Estimates for ideal, clean interfaces

Fm-3m SrSe(100) on C2/c Li3TaO4(001) was studied in estimated r²SCAN+rVV10, where its work of separation equals 0.78 J/m². PaIr3 (110) (Pm-3m) on a BaTiO3 (11-20) (R3m) substrate was studied in estimated r²SCAN+rVV10 (remark: this method failed a lab check: work of separation), where its work of separation equals 2.38 J/m². Dy (10-11) (P6_3/mmc) on a Pt6Si5 (001) (P2_1/m) substrate was studied in estimated r²SCAN+rVV10, where its work of separation equals 4.09 J/m². Within estimated r²SCAN+rVV10, CoPt (100) (P4/mmm) on a CoAl (100) (Pm-3m) substrate is found to have a work of separation of 4.56 J/m². Within estimated r²SCAN+rVV10, Mo3Ge (111) (Pm-3n) on a Bi2Ir2O7 (111) (Fd-3m) substrate is found to have a work of separation of 3.58 J/m². Hf3Si2 (100) (P4/mbm) on a FeNi3 (100) (Pm-3m) substrate was studied in estimated r²SCAN+rVV10, where its work of separation equals 4.4 J/m². Within estimated r²SCAN+rVV10, Ca (111) (Fm-3m) on a LiPd (10-10) (P-6m2) substrate is found to have a work of separation of 2.62 J/m². Within estimated r²SCAN+rVV10, R-3c IrF3(0001) on R-3c Fe2O3(0001) is found to have a work of separation of 2.53 J/m². I4/mcm Nb5Ge3(110) on P213 CoSi(110) was studied in estimated r²SCAN+rVV10, where its work of separation equals 4.01 J/m². Within estimated r²SCAN+rVV10, Bi2O2Se (103) (I4/mmm) on a Dy2O2Te (103) (I4/mmm) substrate is found to have a work of separation of 1.32 J/m². ScSi (010) (Cmcm) on a HgPo (100) (Fm-3m) substrate was studied in estimated r²SCAN+rVV10, where its work of separation equals 1.66 J/m². Within estimated r²SCAN+rVV10, Fd-3m YIr2(110) on Pm-3m Cu3Au(110) is found to have a work of separation of 4.16 J/m². Within estimated r²SCAN+rVV10, MgIn2S4 (100) (Fd-3m) on a SnO (001) (P4/nmm) substrate is found to have a work of separation of 0.28 J/m². ZrC (100) (Fm-3m) on a WC (10-11) (P-6m2) substrate was studied in estimated r²SCAN+rVV10, where its work of separation equals 3.26 J/m². P6/mmm TiB2(0001) on P6/mmm YSi2(10-11) was studied in estimated r²SCAN+rVV10, where its work of separation equals 3.8 J/m². Within estimated r²SCAN+rVV10, Pa-3 CuS2(110) on Pm-3m Ni3Si(110) is found to have a work of separation of 3.23 J/m². RbAgO (110) (I4/mmm) on a PrN (100) (Fm-3m) substrate was studied in estimated r²SCAN+rVV10, where its work of separation equals 0.61 J/m². NbPd3 (101) (I4/mmm) on a ZnTe (110) (F-43m) substrate was studied in estimated r²SCAN+rVV10 (remark: this method failed a lab check: work of separation), where its work of separation equals 2.13 J/m². Within estimated r²SCAN+rVV10, Sb (0001)/α-MoB-type MoB (110) (remark: this method has passed no lab check, and failed one on pairs that react) is found to have a work of separation of 1.26 J/m². AgMg (110)/monazite-type LaPO4 (010) was studied in estimated r²SCAN+rVV10 (remark: this method failed a lab check: a work of adhesion's change between two substrates), where its work of separation equals 0.57 J/m². Ti (0001) (P6_3/mmc) on a LiRhO2 (10-14) (R-3m) substrate was studied in estimated r²SCAN+rVV10 (remark: this method failed a lab check: work of separation), where its work of separation equals 5.75 J/m². YB2 (10-10) (P6/mmm) on a Ti5Si4 (100) (P4_12_12) substrate was studied in estimated r²SCAN+rVV10, where its work of separation equals 4.52 J/m². Within estimated r²SCAN+rVV10, Pt (100) (Fm-3m) on a La2O3 (0001) (P-3m1) substrate (remark: this method failed a lab check: work of separation) is found to have a work of separation of 1.55 J/m². Within estimated r²SCAN+rVV10, TiB2 (10-12) (P6/mmm) on a MnF2 (110) (P4_2/mnm) substrate (remark: this method failed a lab check: work of separation) is found to have a work of separation of 1.97 J/m². Within estimated r²SCAN+rVV10, Ba2MgWO6 (100) (Fm-3m) on a ZrCl2 (0001) (R3m) substrate is found to have a work of separation of 0.34 J/m². R-3m HgIn(10-14) on Fm-3m TiC(100) was studied in estimated r²SCAN+rVV10, where its work of separation equals 1.26 J/m². Cs2O (10-14) (R-3m) on a Ba3Nb2O8 (01-12) (R-3m) substrate was studied in estimated r²SCAN+rVV10, where its work of separation equals 0.8 J/m². Within estimated r²SCAN+rVV10, NbSb2 (001) (C2/m) on a Ca2SiO4 (010) (Pnma) substrate (remark: this method failed a lab check: work of separation) is found to have a work of separation of 1.4 J/m². Mg (0001) (P6_3/mmc) on a SrZn2As2 (10-11) (P-3m1) substrate was studied in estimated r²SCAN+rVV10 (remark: this method failed a lab check: work of separation), where its work of separation equals 0.69 J/m². Within estimated r²SCAN+rVV10, W (100) (Im-3m) on a Ti4O5 (101) (I4/m) substrate is found to have a work of separation of 4.75 J/m². PtAl (100) (P2_13) on a V3B4 (001) (Immm) substrate was studied in estimated r²SCAN+rVV10, where its work of separation equals 3.74 J/m². Within estimated r²SCAN+rVV10, V3B2 (201) (P4/mbm) on a LaS (100) (Fm-3m) substrate is found to have a work of separation of 2.05 J/m².